Surrogate-model predictions

Within surrogate r2SCAN+rVV10, I4/mmm HfH$_{2}$ (101) on Pm$\bar{3}$m LaSn$_{3}$ (110) is found to have a work of separation (WoS) of 1.58 J m⁻².

Cmcm ZrSi (010) on Fd$\bar{3}$m LuIr$_{2}$ (111) was studied in surrogate r2SCAN+rVV10, where its work of separation (WoS) equals 4.23 J m⁻².

Fm$\bar{3}$m PtIn$_{2}$ (110) on P4/nmm TmOI (001) was studied in surrogate r2SCAN+rVV10 (remark: this method failed a lab check: work of separation), where its work of separation (WoS) equals 0.51 J m⁻².

Within surrogate r2SCAN+rVV10, Fm$\bar{3}$m Mg$_{2}$Sn (110) on Pnma LaScO$_{3}$ (001) is found to have a work of separation (WoS) of 1.44 J m⁻².